# Approximate values from a learned model for materials that may not exist (not first-principles results)

[ML-HSE06 + SOC] cubic GeSe (germanium selenide) (Fm3̄m): me* = 0.133 m_e
[ML-HSE06 + SOC] In₀.₇₅Ga₀.₂₅As₀.₇₅Sb₀.₂₅/CdSe, pseudomorphic on In₀.₄₈₂Al₀.₅₁₈As(110) (remark: this method failed a lab check): VBM of In₀.₇₅Ga₀.₂₅As₀.₇₅Sb₀.₂₅ relative to CdSe = 1.13 eV
[ML-r2SCAN] monoclinic SrMg₃SiN₄ (Cm): ion-clamped dielectric constant (r²SCAN) = 4.82
[ML-r2SCAN] orthorhombic Pr₅Mg₄₁Zr₂Ru₁₀ (Immm): formation energy from the elements = -0.11 eV atom⁻¹
[ML-r2SCAN] tetragonal AgGaSn (P4/nmm): plasma frequency ωp = 7.53 eV
[ML-r2SCAN] monoclinic Sr₃Lu₂O₆ (C2/m): me* = 0.59 m_e
[ML-r2SCAN+rVV10] rhombohedral K₃(BH₄)₂ (R3̄m): predicted band gap Eg = 0.00 eV
[ML-HSE06] monoclinic TlLiZnF₄ (P2₁/m): predicted band gap Eg = 5.41 eV
[ML-r2SCAN] interface between ZrIr₂ and BP(110): interface energy = 1.40 J/m^2
[ML-r2SCAN] ScCo3Ni2Pt6 (I41/amd): predicted band gap Eg = 0.00 eV
[ML-r2SCAN+U] monoclinic AgGa(SeO₄)₂ (P2₁), at 300 K: isotopically pure κph = 1.03 W/m-K
[ML-r2SCAN] Ca2FePdH6 (P-3m1), (12-32) surface: E_vac − E_VBM = 3.33 eV